Surrogate-model predictions

monoclinic HfO2 (space group P21/c), Lu on Hf's site next to N on O's site | estimated hybrid DFT (HSE06) | association energy (neutral pair from neutral constituents, isolated defects minus complex) 1.63 eV
zinc-blende ZnS (space group F-43m), Al on Zn's site next to As on S's site | ML-estimated hybrid DFT (HSE06) | association energy ((Al_Zn–As_S)^0 from Al_Zn^+ + As_S^-, isolated defects minus complex) 0.82 eV
monoclinic zirconia (space group P2_1/c), Cl-K pair (Cl_O–K_Zr) | ML-predicted hybrid DFT (HSE06) | association energy (neutral pair from neutral constituents, isolated defects minus complex) 5.04 eV
diamond cubic Si (space group Fd-3m), Au on Si's site next to Pt on Si's site | ML-hybrid DFT (HSE06) | association energy (neutral pair from neutral constituents, isolated defects minus complex) 1.48 eV
bixbyite In2O3 (space group Ia-3), Ca on In's site next to Ga on In's site | ML-predicted hybrid DFT (HSE06) | association energy ((Ca_In–Ga_In)^- from Ca_In^- + Ga_In^0, isolated defects minus complex) 0.07 eV
3C-SiC (space group F-43m), Co on C's site next to interstitial O | ML-predicted hybrid DFT (HSE06) | association energy ((Co_C–O_i)^- from Co_C^- + O_i^0, isolated defects minus complex) 0.69 eV
α-quartz silica, Mg-Cr pair (Mg_Si–Cr_i) | ML-estimated hybrid DFT (HSE06) | association energy ((Mg_Si–Cr_i)^- from Mg_Si^2- + Cr_i^+, isolated defects minus complex) 3.06 eV
2H-tungsten disulfide (space group P6_3/mmc), Ti-Ti pair (Ti_W–Ti_W) | ML-estimated hybrid DFT (HSE06) | association energy ((Ti_W–Ti_W)^3- from Ti_W^2- + Ti_W^-, isolated defects minus complex) -0.9 eV
fluorite calcium fluoride, C-In pair (C_F–In_Ca) | surrogate hybrid DFT (HSE06) | association energy ((C_F–In_Ca)^- from C_F^2- + In_Ca^+, isolated defects minus complex) 2.84 eV
InGaZnO4 (space group P2/m), Cd on Ga's site next to Hf on Zn's site, an ordered alloy | surrogate hybrid DFT (HSE06) | association energy ((Cd_Ga–Hf_Zn)^2+ from Cd_Ga^0 + Hf_Zn^2+, isolated defects minus complex) 0.23 eV
zirconium silicate (space group I4_1/amd), Ge-La pair (Ge_Si–La_Zr) | ML-estimated hybrid DFT (HSE06) | association energy ((Ge_Si–La_Zr)^2- from Ge_Si^- + La_Zr^-, isolated defects minus complex) -0.18 eV
α-alumina, B-Ti pair (B_Al–Ti_Al) | ML-hybrid DFT (HSE06) | association energy ((B_Al–Ti_Al)^2+ from B_Al^+ + Ti_Al^+, isolated defects minus complex) 0 eV
wurtzite gallium nitride (space group P6_3mc), Mo-Li pair (Mo_Ga–Li_i) | ML-estimated hybrid DFT (HSE06) | association energy ((Mo_Ga–Li_i)^3+ from Mo_Ga^2+ + Li_i^+, isolated defects minus complex) -0.83 eV
zircon-type hafnium silicate, Be-Y pair (Be_Hf–Y_Si) | ML-hybrid DFT (HSE06) | association energy ((Be_Hf–Y_Si)^3- from Be_Hf^2- + Y_Si^-, isolated defects minus complex) 0.13 eV
cubic aluminum arsenide, O-vacancy pair (O_As–V_Al) | ML-estimated hybrid DFT (HSE06) | association energy (n-type limit, E_F = E_c, isolated defects minus complex) 0.88 eV
periclase (magnesium oxide), Ge-Co pair (Ge_Mg–Co_i) | estimated hybrid DFT (HSE06) | association energy ((Ge_Mg–Co_i)^3- from Ge_Mg^2- + Co_i^-, isolated defects minus complex) 1.29 eV